Estimates for ideal, clean interfaces

We ran surrogate r2SCAN+rVV10 on L12 NbRh3(111) grown on cubic Pd3Sn(111) and found that its work of separation is 4.22 J/m².